| Compound | Space group | Functional | Current spin polarisation P [%] |
|---|---|---|---|
| NiPtTe4 | C2/m | ML-r2SCAN+rVV10 | 16 |
| Ru2Mo3Bi4Ag9 | Fm-3m | ML-r2SCAN+rVV10 | 9 |
| AlPt6Mo | P4/mmm | ML-r²SCAN | 30 |
| Cu2CrV3P6O24 | P1 | ML-r2SCAN+U | 100 |
| TiNbVPd | F-43m | ML-r²SCAN | -12 |
| Al2CuNiCa2Fe2 | P-4m2 | ML-r²SCAN | 40 |
| AlNbNi2 | Fm-3m | ML-r²SCAN | 6 |
| Ni2CoSn | Fm-3m | ML-r²SCAN | 62 |
| NbAlGaPd10Ru | P4/mmm | ML-r²SCAN | 6 |
| Ga5Co3Cd2 | Ibam | ML-r²SCAN | 40 |
| OsRuMnV | P4/mmm | ML-r²SCAN | 0 |
| Cu2SnSe2S | Cmc21 | ML-r2SCAN+rVV10 | -1 |